monolayer SnSe on Pt3Sn(111) by ML-r2SCAN+rVV10 with HSE06 band edges (remark: this method failed a lab check) => electron barrier height 0.91 eV
h-BN monolayer supported on ZrSiTe by ML-r2SCAN+rVV10 with HSE06 band edges (remark: this method failed a lab check) => electron barrier height 3.74 eV
α-In₂Se₃ monolayer (octahedral In down) supported on Mg(0001) by ML-r2SCAN+rVV10 with HSE06 band edges (remark: this method failed a lab check) => electron barrier height -0.30 eV
PtTe₂ monolayer supported on ZrN(100) by ML-r2SCAN+rVV10 with HSE06 band edges (remark: this method failed a lab check) => electron barrier height 0.60 eV
WSi₂N₄ monolayer supported on ZrSiSe by ML-r2SCAN+rVV10 with HSE06 band edges (remark: this method failed a lab check) => electron barrier height 1.98 eV
monolayer SnS on RuO2(110) by ML-r2SCAN+rVV10 with HSE06 band edges (remark: this method failed a lab check) => electron barrier height 1.25 eV
PbI₂ monolayer supported on Ag(100) by ML-r2SCAN+rVV10 with HSE06 band edges (remark: this method failed a lab check) => electron barrier height -0.25 eV
BiOCl monolayer supported on Ir(110) by ML-r2SCAN+rVV10 with HSE06 band edges (remark: this method failed a lab check) => electron barrier height -0.23 eV
PdSe₂ monolayer supported on Ta₂Se by ML-r2SCAN+rVV10 with HSE06 band edges (remark: this method failed a lab check) => electron barrier height 0.60 eV
GaS monolayer supported on Cu(111) by ML-r2SCAN+rVV10 with HSE06 band edges (remark: this method failed a lab check) => electron barrier height 0.55 eV
MoSi₂N₄ monolayer supported on HfN(100) by ML-r2SCAN+rVV10 with HSE06 band edges (remark: this method failed a lab check) => electron barrier height -0.15 eV
monolayer SnSe on Mg(0001) by ML-r2SCAN+rVV10 with HSE06 band edges (remark: this method failed a lab check) => electron barrier height 0.47 eV
monolayer WSSe (Se side down) on Ni(111) by ML-r2SCAN+rVV10 with HSE06 band edges (remark: this method failed a lab check) => electron barrier height 0.95 eV
monolayer BiOBr on As(01-12) by ML-r2SCAN+rVV10 with HSE06 band edges (remark: this method failed a lab check) => electron barrier height -0.21 eV
Bi₂Te₃ monolayer supported on Ru(11-20) by ML-r2SCAN+rVV10 with HSE06 band edges (remark: this method failed a lab check) => electron barrier height -0.52 eV
WSe₂ monolayer supported on W(110) by ML-r2SCAN+rVV10 with HSE06 band edges (remark: this method failed a lab check) => electron barrier height 0.77 eV
ZrNCl monolayer supported on Co(10-10) by ML-r2SCAN+rVV10 with HSE06 band edges (remark: this method failed a lab check) => electron barrier height 0.12 eV
monolayer SnS on VSe2 by ML-r2SCAN+rVV10 with HSE06 band edges (remark: this method failed a lab check) => electron barrier height 1.78 eV
WSi₂N₄ monolayer supported on Td-MoTe₂ by ML-r2SCAN+rVV10 with HSE06 band edges (remark: this method failed a lab check) => electron barrier height 1.68 eV
GaTe monolayer supported on NbSe₂ by ML-r2SCAN+rVV10 with HSE06 band edges (remark: this method failed a lab check) => electron barrier height 1.68 eV
monolayer WSSe (Se side down) on Al(100) by ML-r2SCAN+rVV10 with HSE06 band edges (remark: this method failed a lab check) => electron barrier height 1.07 eV
HfSe₂ monolayer supported on Nb(110) by ML-r2SCAN+rVV10 with HSE06 band edges (remark: this method failed a lab check) => electron barrier height 0.23 eV
TiS₃ monolayer supported on VTe₂ by ML-r2SCAN+rVV10 with HSE06 band edges (remark: this method failed a lab check) => electron barrier height 0.36 eV
monolayer MoSe2 on TaC(100) by ML-r2SCAN+rVV10 with HSE06 band edges (remark: this method failed a lab check) => electron barrier height 0.30 eV
BiOCl monolayer supported on Sn(100) by ML-r2SCAN+rVV10 with HSE06 band edges (remark: this method failed a lab check) => electron barrier height -0.23 eV
GaSe monolayer supported on Bi(0001) by ML-r2SCAN+rVV10 with HSE06 band edges (remark: this method failed a lab check) => electron barrier height 0.64 eV
monolayer α-In2Se3 (octahedral In down) on Ni(100) by ML-r2SCAN+rVV10 with HSE06 band edges (remark: this method failed a lab check) => electron barrier height 0.02 eV
α-In₂Se₃ monolayer (octahedral In down) supported on Sc(0001) by ML-r2SCAN+rVV10 with HSE06 band edges (remark: this method failed a lab check) => electron barrier height 0.13 eV
monolayer MoSi2N4 on VS2 by ML-r2SCAN+rVV10 with HSE06 band edges (remark: this method failed a lab check) => electron barrier height 1.86 eV
WSSe monolayer (Se side down) supported on Al(111) by ML-r2SCAN+rVV10 with HSE06 band edges (remark: this method failed a lab check) => electron barrier height 0.87 eV
h-BN monolayer supported on 1T-TaS₂ by ML-r2SCAN+rVV10 with HSE06 band edges (remark: this method failed a lab check) => electron barrier height 3.93 eV
PtSe₂ monolayer supported on TiN(100) by ML-r2SCAN+rVV10 with HSE06 band edges (remark: this method failed a lab check) => electron barrier height 0.49 eV